ML-HSE06 hybrid DFT predicts that SrIn2PbCl6 (R3) has a predicted E_g^dir (with SOC) of 3.55 eV.

ML-HSE06 hybrid DFT predicts that Bi2SiSe5 (C2/m) has a predicted E_g^dir (with SOC) of 1.22 eV.

ML-HSE06 hybrid DFT gives RbTe₂O₆ (R-3m, no. 166) a predicted E_g^dir (with SOC) of 1.37 eV.

ML-HSE06 hybrid DFT gives Ba2La2O2S3 (P4/m) a predicted E_g^dir (with SOC) of 3.33 eV.

ML-HSE06 hybrid DFT predicts that La₄Sc₂In₂SnSe₁₂ (Pmm2, no. 25) has a predicted E_g^dir (with SOC) of 0.87 eV.

ML-r2SCAN+rVV10 predicts that ordered BaSe₀.₅S₀.₅ (P6₃/mmc, no. 194) has a predicted E_g^dir (with SOC) of 2.45 eV.

ML-GW (G0W0 from r2SCAN) predicts that Y₆Pb₃Se₄S₈ (P-1, no. 2) has a predicted E_g^dir (with SOC) of 2.63 eV.

ML-r2SCAN+rVV10 gives FrLi₃Cl₄ (Cmcm, no. 63) a predicted E_g^dir (with SOC) of 5.77 eV.

ML-r2SCAN+rVV10 gives TlCu₂InBr₈ (P2/m, no. 10) a predicted E_g^dir (with SOC) of 0.42 eV.

ML-HSE06 hybrid DFT predicts that Rb₁₀La₂ThSe₉S (P1, no. 1) has a predicted E_g^dir (with SOC) of 3.11 eV.

ML-HSE06 hybrid DFT predicts that SbTeS (C2/m) has a predicted E_g^dir (with SOC) of 0.52 eV.

ML-GW (G0W0 from r2SCAN) predicts that Pb₃ZrPd₂O₉ (Cm, no. 8) has a predicted E_g^dir (with SOC) of 1.53 eV.

ML-HSE06 hybrid DFT predicts that NaY2ICl6 (R-3) has a predicted E_g^dir (with SOC) of 4.90 eV.

ML-r2SCAN+rVV10 gives Na₃LuNpTl₂Cl₁₂ (P2₁/c, no. 14) a predicted E_g^dir (with SOC) of 1.52 eV.

ML-r2SCAN+rVV10 gives Sc₂Te₃ (Imm2, no. 44) a predicted E_g^dir (with SOC) of 0.65 eV.

ML-GW (G0W0 from r2SCAN) predicts that AlTaO₄ (C2/m, no. 12) has a predicted E_g^dir (with SOC) of 6.90 eV.